Surrogate-model predictions

crystal	method	remark	work of separation [J/m²]
Pm-3m Ca3SnO(100) on Fm-3m CdO(100)	surrogate r2SCAN+rVV10	-	1.27
Pnma CaZrO3(010) on Fm-3m CaF2(110)	surrogate r2SCAN+rVV10	-	1.23
Fm-3m Pt(110) on Cc Ga2Se3(010)	surrogate r2SCAN+rVV10	this method failed a lab check: work of separation	2.21
SnSe(100) (Pnma)/cubic BeSe(110)	surrogate r2SCAN+rVV10	-	0.28
tetragonal Dy2O2Te(103)/tetragonal AgAlS2(101)	surrogate r2SCAN+rVV10	-	0.83
CaCu5-type YCo5(11-21)/bcc Cs(110)	surrogate r2SCAN+rVV10	-	1
D022 NbGa3(101)/hexagonal MgTe(10-10)	surrogate r2SCAN+rVV10	this method failed a lab check: work of separation	1.11
orthorhombic Zr3AlN(001)/hexagonal LaGa2(0001)	surrogate r2SCAN+rVV10	-	2.69
tetragonal CdZnTe2(112) [zincblende (110)]/SnSe(100) (Pnma)	surrogate r2SCAN+rVV10	-	0.26
tetragonal Ca4As2O(001)/rhombohedral Ga3PO7(11-20)	surrogate r2SCAN+rVV10	-	2.57
cubic Y2Ti2O7(100)/rhombohedral B(01-12)	surrogate r2SCAN+rVV10	-	1.86
rock-salt NdTe(100)/hexagonal Tm(0001)	surrogate r2SCAN+rVV10	-	1.59
fluorite-type NiSi2(111)/hexagonal Ti5Si3(0001)	surrogate r2SCAN+rVV10	-	3.19
orthorhombic CaTiO3(010)/tetragonal SrTiN2(001)	surrogate r2SCAN+rVV10	-	2.91
R-3m Bi(01-12) on P21/m TiS3(10-1)	surrogate r2SCAN+rVV10	this method failed a lab check: work of separation	0.33
body-centered tetragonal In(001)/tetragonal Zr5Te4(100)	surrogate r2SCAN+rVV10	-	1.1